Surrogate-model predictions

CaF2 (space group Fm-3m), Ag on Ca's site next to Ga on F's site by ML-estimated HSE06 (remark: shallow levels aren't counted) => thermodynamic charge transition level (+1/-1) from the valence band 5.21 eV
theta-Al2O3, Li_i interstitial beside substitutional Zn on the Al sublattice by surrogate HSE06 (remark: shallow levels aren't counted) => +1/0 ionization level above the VBM 0.38 eV
3C-SiC (space group F-43m), 1NN complex of substitutional Co on the C site with an interstitial K atom by estimated HSE06 (remark: shallow levels aren't counted) => +2/+1 thermodynamic level (from VBM) 0.7 eV
wurtzite GaN (space group P63mc), vacancy left by a missing N atom adjacent to S at a site normally held by N by ML-estimated HSE06 (remark: shallow levels aren't counted) => +2/+1 charge-state transition energy above the VBM 2.43 eV